bilayer CuC4N2H4Cl2 was studied in ML-r2SCAN+rVV10 (remark: this method failed a lab check), where its work of separation equals 0.28 J/m2.

trigonal SrHoIO6 (No. 149) was studied in ML-r²SCAN (remark: 4f levels left out), where its estimated Eg equals 3.2 eV.